Estimates, from a fitted model

ML-estimated elastic stiffness constant C44 [GPa]:
Gd2Ti2Te7: 19
CoDyIn5: 38
VGe2: 100
CaF3Li: 45
Al2Ti3: 80
BaCsH3: 7.0
MnO3Te: 31
O5Sb4: 33